Task: estimate the ML-r2SCAN meta-GGA result for Sr4NiAgO2 (Amm2, #38).
Answer: negative of the ratio of the real to the imaginary part of the permittivity at 633 nm 0.17

Q: What does ML-r2SCAN meta-GGA give for V2RhAu (P4/nmm, #129)?
A: The negative of the ratio of the real to the imaginary part of the permittivity at 633 nm is 0.07.

Task: estimate the ML-r2SCAN meta-GGA result for Ca12Sc9Zn2In (P3m1, #156).
Answer: negative of the ratio of the real to the imaginary part of the permittivity at 633 nm 0.65

Q: What does ML-r2SCAN meta-GGA give for Mg6TaPt5 (Cmmm, #65)?
A: The negative of the ratio of the real to the imaginary part of the permittivity at 633 nm is 0.64.

Q: What does ML-r2SCAN meta-GGA give for Ta6CrRu (I4/mmm, #139)?
A: The negative of the ratio of the real to the imaginary part of the permittivity at 633 nm is 0.05.

Q: What does ML-r2SCAN meta-GGA give for CaAl14Zn3Co17 (Pmmm, #47)?
A: The negative of the ratio of the real to the imaginary part of the permittivity at 633 nm is 0.08.

Task: estimate the ML-r2SCAN meta-GGA result for Sr3In2Si2 (P-3m1, #164).
Answer: negative of the ratio of the real to the imaginary part of the permittivity at 633 nm 0.00

Task: estimate the ML-r2SCAN meta-GGA result for Ag8Zn3In2 (F-43m, #216).
Answer: negative of the ratio of the real to the imaginary part of the permittivity at 633 nm 1.43

Q: What does ML-r2SCAN meta-GGA give for Dy6Sn3Pd4Au2 (P-1, #2)?
A: The negative of the ratio of the real to the imaginary part of the permittivity at 633 nm is 0.04.

Task: estimate the ML-r2SCAN meta-GGA result for Yb8In3Pd3 (R-3m, #166).
Answer: negative of the ratio of the real to the imaginary part of the permittivity at 633 nm 0.39

Task: estimate the ML-r2SCAN meta-GGA result for CaLa3Al4 (P4/mmm).
Answer: negative of the ratio of the real to the imaginary part of the permittivity at 633 nm 0.12

Q: What does ML-r2SCAN meta-GGA give for Rh6AuIn5 (Immm, #71)?
A: The negative of the ratio of the real to the imaginary part of the permittivity at 633 nm is 0.06.

Q: What does ML-r2SCAN meta-GGA give for CaY3Pd4 (P4/mmm)?
A: The negative of the ratio of the real to the imaginary part of the permittivity at 633 nm is 0.93.

Task: estimate the ML-r2SCAN meta-GGA result for Cu2Au4Sn (I4/mmm, #139).
Answer: negative of the ratio of the real to the imaginary part of the permittivity at 633 nm 1.02

Task: estimate the ML-r2SCAN meta-GGA result for PtHf6C4 (Cmcm, #63).
Answer: negative of the ratio of the real to the imaginary part of the permittivity at 633 nm 0.02

Q: What does ML-r2SCAN meta-GGA give for ordered USe0.75S0.25 (I4/mmm, #139)?
A: The negative of the ratio of the real to the imaginary part of the permittivity at 633 nm is 0.24.